* YIr2O6 (C2/m): ML-r2SCAN meta-GGA formation energy per atom -1.64 eV per atom
* amorphous HfO2-Li2O-P2O5-MgO (11.5 mol% Li2O, 9.7 mol% P2O5 and 4.8 mol% MgO, balance HfO2): ML-r²SCAN+rVV10 (remark: a learned potential made the glass) density ρ 7.11 g/cm³
* tetragonal iron platinum (101) deposited on monoclinic beryllium diphosphide (11-1): ML-r²SCAN+rVV10 with HSE06 band edges (remark: this method failed a lab check) electron Schottky barrier 0.84 eV
* Th3Tl2Cu2AgHgS9 (Cmcm): ML-r²SCAN and r²SCAN+rVV10 high-frequency dielectric constant 7.52
* ScRhMoO6 (P42nm): ML-r2SCAN meta-GGA bulk elastic modulus 221 GPa
* amorphous Nb2O5-TiO2-GeO2 (23.3 mol% TiO2 and 21.7 mol% GeO2, balance Nb2O5): ML-r²SCAN+rVV10 (remark: a learned potential made the glass) E_form -2.76 eV per atom
* BeAl2Te4 (I-4): ML-r2SCAN meta-GGA isotopically pure average lattice thermal conductivity at 300 K (r2SCAN, BTE) 9.9 W/mK
* ZnxCd1−xSe (x = 0.5625)/magnesium sulfide heterojunction on ZnS0.0625Se0.9375(001): ML-HSE06 + spin-orbit coupling (remark: this method failed a lab check) ΔEc (MgS relative to Zn0.5625Cd0.4375Se) 1.05 eV
* Co81B7Zr7C5 glass: ML-r2SCAN meta-GGA (remark: a learned potential made the glass) E_form 0.07 eV per atom
* C49-TiSi2/F-terminated diamond(110) Schottky contact: ML-r²SCAN with HSE06 band edges (remark: this method failed a lab check) electron Schottky barrier 0.89 eV
* amorphous TiO2-TeO2 (35 mol% TeO2, balance TiO2): ML-r²SCAN+rVV10 (remark: a learned potential made the glass) E_form -2.51 eV per atom
* YAu on c-BN(110): ML-r2SCAN meta-GGA interface energy E_int 2.66 J m-2